Compound, Space group, Functional, Predicted SOC-corrected band gap [eV]
W₃V₃Ge₂, "R32, rhombohedral", ML-r²SCAN, 0.00
AuFeInZnF₁₂, "Pm, monoclinic", ML-r²SCAN+U, 1.17
CoLaN₂, "P4/nmm, tetragonal", ML-r²SCAN, 0.00
WCd₂Cl₅, "I4/mmm, tetragonal", ML-r²SCAN+rVV10, 0.44